According to ML-r2SCAN+rVV10, a stack of two SbS2 monolayers (remark: this method failed a lab check) has a separation energy per unit area of 0.318 J/m^2.
At the ML-r2SCAN+rVV10 level, a stack of two CsHg5Cl11 monolayers (remark: this method failed a lab check) shows a separation energy per unit area of 0.375 J/m^2.
According to ML-r2SCAN+rVV10, a stack of two FeOF monolayers (remark: this method failed a lab check) has a separation energy per unit area of 0.440 J/m^2.
At the ML-r2SCAN+rVV10 level, a stack of two FeTe monolayers (remark: this method failed a lab check) shows a separation energy per unit area of 0.324 J/m^2.
According to ML-r2SCAN+rVV10, a stack of two As2S3 monolayers (remark: this method failed a lab check) has a separation energy per unit area of 0.261 J/m^2.
At the ML-r2SCAN+rVV10 level, 2L-CaCl2 (SG 164) (remark: this method failed a lab check) shows a separation energy per unit area of 0.194 J/m^2.
According to ML-r2SCAN+rVV10, a stack of two TaFeSe3 monolayers (remark: this method failed a lab check) has a separation energy per unit area of 0.315 J/m^2.
At the ML-r2SCAN+rVV10 level, a stack of two ZrNbS4 monolayers (remark: this method failed a lab check) shows a separation energy per unit area of 0.328 J/m^2.
At the ML-r2SCAN+rVV10 level, a stack of two Ni2SbSe2 monolayers (remark: this method failed a lab check) shows a separation energy per unit area of 0.492 J/m^2.
At the ML-r2SCAN+rVV10 level, a stack of two NbI2 monolayers (remark: this method failed a lab check) shows a separation energy per unit area of 0.240 J/m^2.
At the ML-r2SCAN+rVV10 level, a stack of two CrCuP2S6 monolayers (remark: this method failed a lab check) shows a separation energy per unit area of 0.268 J/m^2.
According to ML-r2SCAN+rVV10, a stack of two NaB(OH)4 monolayers (remark: this method failed a lab check) has a separation energy per unit area of 0.563 J/m^2.